Output of a DFT surrogate for possibly hypothetical materials

Crystal & Functional & Ideal work of separation (unrelaxed) [J m-2] \\
\hline
1L α-In$_2$Se$_3$ (octahedral In down) in contact with Rh (100) & ML-r²SCAN+rVV10 & 3.6 \\
1L InSe in contact with Pb (110) & ML-r²SCAN+rVV10 & 0.4 \\
monolayer MoTe2 on Sc(0001) & ML-r²SCAN+rVV10 & 1.6 \\
monolayer phosphorene on graphite & ML-r²SCAN+rVV10 & 0.3 \\
monolayer MoSi2N4 on CuZn(110) & ML-r²SCAN+rVV10 & 0.4 \\
monolayer α-In2Se3 (octahedral In down) on TaSe2 & ML-r²SCAN+rVV10 & 0.2 \\
1L WS$_2$ in contact with Ti$_2$CCl$_2$ & ML-r²SCAN+rVV10 & 0.3 \\
1L SnS in contact with Cu (110) & ML-r²SCAN+rVV10 & 1.4 \\